# Estimates from a network trained on simulations for real and hypothetical materials (not simulated directly)

When Au(001) on Zr-ended CaZrO3(010) (orthorhombic perovskite structure) is calculated with ML-r2SCAN+rVV10 with HSE06 band edges, the E_c − E_F at the interface is 2.83 eV.
When bilayer Ca2N is calculated with ML-r2SCAN+rVV10 (remark: this method failed a lab check), the W_sep is 0.504 J/m2.